Estimates, from a fitted model

ML-estimated energy gap [eV]
monoclinic Na<sub>3</sub>Ta<sub>2</sub>AsS<sub>11</sub> (No. 9) 2.19
Ba<sub>4</sub>Si<sub>3</sub>Br<sub>2</sub>O<sub>9</sub> 5.81
Cu<sub>3</sub>NbS<sub>3.98</sub>Se<sub>0.02</sub> 2.59
K<sub>0.95</sub>Na<sub>0.05</sub>GaO<sub>2</sub> 4.81
Ba<sub>12</sub>Sc<sub>2</sub>Si<sub>3</sub>P<sub>4</sub>O<sub>19</sub> 2.75
SrBa<sub>3</sub>Ge<sub>2</sub>O<sub>8</sub> 5.12
LiTa<sub>3</sub>(NO<sub>3</sub>)<sub>4</sub> 3.52
NaSnAsO<sub>4</sub> 3.81